{"formula": "largely disordered NiTa on amorphous ZrO2 with 4.5 O/nm² between them", "xc": "ML-r2SCAN", "remark": "a learned potential made the glass; this method failed a lab check", "effective work function [eV]": 4.01}
{"formula": "KIn(WO4)2", "sg": "P-3", "case": "neutral vacant W site (VW), W-rich", "xc": "ML-r²SCAN+U", "defect formation enthalpy ΔH_f [eV]": 12.81}
{"formula": "MoIr on top of a-HfO2", "xc": "ML-r2SCAN", "remark": "a learned potential made the glass; this method failed a lab check", "effective work function [eV]": 4.21}
{"formula": "Ti3Al on top of a-HfO2", "xc": "ML-r2SCAN", "remark": "a learned potential made the glass; this method failed a lab check", "effective work function [eV]": 3.57}